ML-r2SCAN+U predicts that Cu2RuO3 in R-3m has a longitudinal sound speed of 5.54 km/s.
ML-DFT (r2SCAN) predicts that GaAgRu in Immm has a longitudinal sound speed of 4.71 km/s.
ML-DFT (r2SCAN) gives Rh2GaAl in P4/mmm a longitudinal sound speed of 6.04 km/s.
ML-DFT (r2SCAN) predicts that Y3ThZrCu3Si2Se6 in R3m has a longitudinal sound speed of 4.67 km/s.
ML-DFT (r2SCAN) gives LiCaN in No. 131 a longitudinal sound speed of 7.42 km/s.
ML-r2SCAN+U gives YMnTbO5 in No. 55 a longitudinal sound speed of 6.63 km/s.
ML-DFT (r2SCAN) gives FrEr(SeO3)Cl2 in No. 14 a longitudinal sound speed of 3.14 km/s.
ML-DFT (r2SCAN) predicts that Ti6Ge2CN in No. 115 has a longitudinal sound speed of 7.02 km/s.
ML-DFT (r2SCAN) gives Na3AlO3 in C2/m a longitudinal sound speed of 6.46 km/s.
ML-DFT (r2SCAN) gives La2WSn2 in No. 12 a longitudinal sound speed of 3.85 km/s.
ML-DFT (r2SCAN) predicts that ScPt5Sn in No. 123 has a longitudinal sound speed of 4.33 km/s.
ML-r2SCAN+U gives yavapaiite-type BaTi(PO4)2 a longitudinal sound speed of 5.94 km/s.
ML-DFT (r2SCAN) predicts that ErCuGe2 in No. 63 has a longitudinal sound speed of 4.16 km/s.
ML-DFT (r2SCAN) gives TbBi2O4Cl in No. 123 a longitudinal sound speed of 3.99 km/s.
ML-r2SCAN+rVV10 predicts that SrZrPd in No. 63 has a longitudinal sound speed of 3.60 km/s.
ML-r2SCAN+rVV10 predicts that Ca2WO4(SeO3)2 in No. 14 has a longitudinal sound speed of 4.44 km/s.